Approximate values from a learned model for known or invented materials (not first-principles results)

We ran ML-r2SCAN on a (101)-oriented orthorhombic Ba4CaZn7In2Ni4 surface in No. 25 and found that its WF is 2.81 eV.
We ran ML-HSE06 on orthorhombic InHgSbTeO7 in No. 35 and found that its predicted Eg is 1.74 eV.
We ran ML-r2SCAN on Ni at infinite dilution in aluminum and found that its heat of solution with respect to the pure elemental solute is -0.92 eV.
When Y2Zn3Ni18Pt5 in Pmmm is calculated with ML-r2SCAN, the predicted Eg is 0.00 eV.
When amorphous As9Ta15Sb6Hf70 is calculated with ML-r2SCAN+rVV10 (remark: a learned potential made the glass), the elastic modulus is 109 GPa.
We ran ML-r2SCAN on a (130)-oriented orthorhombic InAl2N3 surface in No. 36 and found that its ionization potential is 5.42 eV.
When F on S's site in HgRh2S4 in Fd-3m is calculated with ML-r2SCAN with HSE06 band edges (remark: further charges may be stable), the (+1/0) CTL above the VBM is 1.30 eV.
When a neutral vacant iron site in monoclinic MnFeSi5 in No. 10 (in the iron-rich limit) is calculated with ML-r2SCAN, the formation energy E_f is 2.98 eV.